Neural-network predictions (not simulated directly)

According to ML-HSE06, BaScTiN3 (P4/nmm) has a predicted band gap E_g of 1.56 eV.

According to ML-HSE06, V3Ge2O8 (Pc) has a predicted band gap E_g of 1.60 eV.

At the ML-HSE06 level, RbNa3Pa4S12 (Im-3) shows a predicted band gap E_g of 2.41 eV.

According to ML-HSE06, Lu2Yb3LaO9 (Pm-3m) has a predicted band gap E_g of 4.31 eV.

According to ML-HSE06, Cd13Cl24 (P-3) has a predicted band gap E_g of 2.54 eV.

At the ML-HSE06 level, Pd2Co2Mn2HfAs4 (Pm) shows a predicted band gap E_g of 0.00 eV.

According to an ML model of an optimally tuned hybrid with spin-orbit coupling, Pb3Mo2Sn2Ba3O19 (Pnma) has a predicted band gap E_g of 3.07 eV.

At the ML-HSE06 level, In2Tl3KBr6 (C2/m) shows a predicted band gap E_g of 2.51 eV.

According to ML-HSE06, PdFr2Cl6 (Fm-3m) has a predicted band gap E_g of 2.57 eV.

According to ML-HSE06, Er3TbBr6 (P2/m) (remark: 4f levels left out) has a predicted band gap E_g of 0.88 eV.

According to ML-HSE06, As3PN4F8 (C2) has a predicted band gap E_g of 5.44 eV.

At the ML-HSE06 level, K5CuSe2O4 (C2/c) shows a predicted band gap E_g of 2.62 eV.